At the ML-r2SCAN level, magnesium in platinum at 700 K shows a free energy of segregation to grain boundaries of 0.04 eV.